Estimates, from a fitted model

For each compound: ML-estimated band-gap energy [eV]; ML-estimated modulus of compression [GPa]
Zn0.89Mn0.11Te: 2.28 47.6
AgAl0.85Cr0.15Se2 (No. 122): 2.14 57
ZnMo0.28W0.72O4: 3.33 133
BaTa0.6Nb1.4V2O11: 2.26 64
KH3S2O6: 6.60 16.5
BrCd3O8Se3: 4.14 49.0
Er2S4Sr: 2.98 70
AgRb5Sb2: 1.16 15.9
BiOCl0.27Br0.73: 2.81 46.2
Al0.94Mn0.06N: 5.04 207
Gd1.6Sc2.4S6: 1.95 82
NiH2O1.84S0.16 (No. 164): 3.26 57
GaKS6Si2: 3.66 27.4
CuBiSe0.19S0.81O (No. 129): 1.01 87
Mn2Te4Ti: 0.45 33.2
Cs3Bi1.38Sb0.62Br9 (No. 164): 2.45 13.3